Estimates, from a fitted model

# ML-estimated Debye temperature [K]
CeEr2Tb: 155
NaTb0.06Gd0.94S2: 292
TaSnS1.9Se0.1: 234
Sb0.02As0.98: 269
Al1.05V0.97Ni1.9206Pt0.0594: 339
TaC0.97Ge0.03: 576
Bi2Zn3: 158
Er2InGe2: 230
Ta2V1.04Si2.96: 457
PrAuSi3: 356
Te2FeI: 160
BCu3Ru4O12: 500
Sr2SnPt2 [Fdd2, no. 43]: 203
K4.5Na0.5Ga7: 237
TbSiTaO6 [Pnma, no. 62]: 468
SrMo4As12: 341
Y0.9Ce0.1RhIn5: 254
As2TeO5: 249
Mo0.97Zr0.03B2: 770
germanium antimonide: 218
Si4CoFCrNi [Pm-3m, no. 221]: 530
Co0.88B3Ir3.12W2: 351
Ta2Pt3Si5: 315
SrS2Ru2: 277
CaSbPt: 243
AuSCl7: 121
YbSe2: 207
Cd3Sb1.99Te0.01: 147
Li2In [Fm-3m, no. 225]: 279
PrSn6: 193
Ir0.26Os0.74: 452
LaFeNi3: 271